Surrogate-model predictions

[surrogate r²SCAN+rVV10] film of Cd(0001) on W5Si3(101) (remark: this method has passed no lab check, and failed one on pairs that react): reversible work per unit area to separate the interface into two free surfaces = 2.18 J m-2
[surrogate r²SCAN+rVV10] L21 Co2FeGa(111) on tetragonal Ni2B(110): work per unit area to separate the interface into two free surfaces = 6.11 J m-2
[surrogate r²SCAN+rVV10] I4/mcm Mo5Si3(101) on R-3c Cr2O3(01-12) (remark: this method failed a lab check: work of separation): work per unit area to separate the interface into two free surfaces = 2.57 J m-2
[surrogate r²SCAN+rVV10] cubic ScSb(100) on hexagonal MnAs(10-10): work per unit area to separate the interface into two free surfaces = 0.95 J m-2
[surrogate r²SCAN+rVV10] cation-ordered rock-salt Li3NbO4(100) on cubic CaS(100): work per unit area to separate the interface into two free surfaces = 0.58 J m-2
[surrogate r²SCAN+rVV10] cubic NbN(100) on monoclinic Sr2Ru3O10(10-1): work per unit area to separate the interface into two free surfaces = 3.38 J m-2
[surrogate r²SCAN+rVV10] tetragonal Ti2N(110) on tetragonal CdAs2(110) (remark: this method failed a lab check: work of separation): work per unit area to separate the interface into two free surfaces = 3.4 J m-2
[surrogate r²SCAN+rVV10] cubic RuAl(111) on cubic CoSi2(111): work per unit area to separate the interface into two free surfaces = 4.72 J m-2